HfAg in P4/nmm, tetragonal
functional: ML-r2SCAN
resistivity ρ at 300 K: 14.4 uOhm cm

Ti5HgB8 in P-6m2, hexagonal
functional: ML-r2SCAN
resistivity ρ at 300 K: 15.5 uOhm cm

Ti5Mo2 in R-3m, rhombohedral
functional: ML-PBEsol
resistivity ρ at 300 K: 88 uOhm cm

Dy5SiS5 in C2/m, monoclinic
functional: ML-r2SCAN
resistivity ρ at 300 K: 28.5 uOhm cm

Sr2Ir in Fm-3m
functional: ML-PBEsol + spin-orbit coupling
resistivity ρ at 300 K: 47 uOhm cm

Nb3Ni5B2 in P4/mbm, tetragonal
functional: ML-r2SCAN
resistivity ρ at 300 K: 89 uOhm cm

FeCoSi in C2/m, monoclinic
functional: ML-r2SCAN
resistivity ρ at 300 K: 24.7 uOhm cm

GaV4N2S in P-6m2, hexagonal
functional: ML-PBEsol + spin-orbit coupling
resistivity ρ at 300 K: 64 uOhm cm

YNi2Zn5 in Immm
functional: ML-r2SCAN
resistivity ρ at 300 K: 15.2 uOhm cm

La3BSb in Pm-3m, cubic
functional: ML-PBEsol
resistivity ρ at 300 K: 80 uOhm cm

Cu2SSn in Fm-3m, cubic
functional: ML-r2SCAN
resistivity ρ at 300 K: 28.8 uOhm cm

RbPdThS3 in P2_1/m, monoclinic
functional: ML-r2SCAN
resistivity ρ at 300 K: 105 uOhm cm